Surrogate-model predictions

When tetragonal CuAu (001)/AuCu3-type TmIn₃ (100) is calculated with ML-estimated r²SCAN+rVV10, the work of separation is 2.8 J m-2. When orthorhombic PdSi (011)/fcc Rh (100) is calculated with ML-estimated r²SCAN+rVV10, the work of separation is 4.4 J m-2. When I41/amd Sn(110) on Pnma P2O5(100) is calculated with ML-estimated r²SCAN+rVV10 (remark: this method failed a lab check: work of separation), the work of separation is 0.2 J m-2. When orthorhombic RuB₂ (100)/α-Al (100) is calculated with ML-estimated r²SCAN+rVV10, the work of separation is 2.8 J m-2. When Y (0001)/Mo₂C (111) is calculated with ML-estimated r²SCAN+rVV10 (remark: this method has passed no lab check, and failed one on pairs that react), the work of separation is 3.4 J m-2. When tetragonal TiGa₃ (101)/orthorhombic PbO (100) is calculated with ML-estimated r²SCAN+rVV10 (remark: this method failed a lab check: work of separation), the work of separation is 0.5 J m-2. When hexagonal MnBi (101̄0)/monoclinic As₂S₃ (010) is calculated with ML-estimated r²SCAN+rVV10 (remark: this method failed a lab check: work of separation), the work of separation is 0.8 J m-2. When tetragonal V₃B₂ (201)/hexagonal Hf₅Ge₃ (101̄0) is calculated with ML-estimated r²SCAN+rVV10, the work of separation is 4.7 J m-2. When P-3m1 CaMg2As2(0001) on I-42d CuPN2(100) is calculated with ML-estimated r²SCAN+rVV10, the work of separation is 2.7 J m-2. We ran ML-estimated r²SCAN+rVV10 on L21 Co₂MnGe (110)/AuCu3-type TmIn₃ (110) and found that its work of separation is 2.5 J m-2. We ran ML-estimated r²SCAN+rVV10 on cubic Ca (110)/cubic CsCl (110) (remark: this method failed a lab check: work of separation) and found that its work of separation is 0.6 J m-2. When hexagonal Zr (0001)/cubic HoTl (100) is calculated with ML-estimated r²SCAN+rVV10, the work of separation is 2.9 J m-2.